aluminum(111) on Zr-terminated zirconium diboride (0001) was studied in ML-r2SCAN+rVV10 (remark: this method failed a lab check), where its interfacial cleavage energy equals 3.66 J/m^2. Within ML-r²SCAN, Mg in Ru at 650 K is found to have a grain boundary segregation free energy of -0.57 eV. Within ML-r2SCAN+rVV10, CdKPrS4Zn (space group P3m1) is found to have a hole mass of 1.20 m₀. Within ML-PBEsol with spin–orbit coupling, BaCa2Eu2Sb12Sr (space group R3m) is found to have an electrical resistivity at 300 K of 86 μΩ-cm.